Sr3CaO4 (strontium calcium oxide) [No. 65], chlorine-on-oxygen substitution | ML-r²SCAN with HSE06 band edges (remark: further charges may be stable) | transition level above valence band (+1/0) 4.8 eV
InGaAs2 (indium gallium arsenide) [No. 122], gold-on-gallium substitution | ML-r²SCAN+rVV10 with HSE06 band edges (remark: further charges may be stable) | transition level above valence band (+1/0) 0.1 eV
Mg2SiS4 [Pnma], Al on Mg's site | ML-r²SCAN with HSE06 band edges (remark: further charges may be stable) | transition level above valence band (+1/0) 3.4 eV
Ag3SiP7 [P21/m], Ge on Ag's site | ML-r²SCAN with HSE06 band edges (remark: further charges may be stable) | transition level above valence band (+1/0) 1.0 eV
KLi4TaSe5 (potassium lithium tantalum selenide) [No. 2], tungsten-on-tantalum substitution | ML-r²SCAN with HSE06 band edges (remark: further charges may be stable) | transition level above valence band (+1/0) 1.4 eV
Ag2CdIn2S5 (silver cadmium indium sulfide) [No. 8], gallium-on-cadmium substitution | ML-DFT-HSE06 (remark: further charges may be stable) | transition level above valence band (+1/0) 1.1 eV
ZnLaPS [No. 160], zirconium-on-lanthanum substitution | ML-r²SCAN with HSE06 band edges (remark: further charges may be stable) | transition level above valence band (+1/0) 1.5 eV
CuGaSe2 (CGSe) [No. 122], selenium antisite on the gallium site | ML-DFT-HSE06 (remark: further charges may be stable) | transition level above valence band (+1/0) 0.3 eV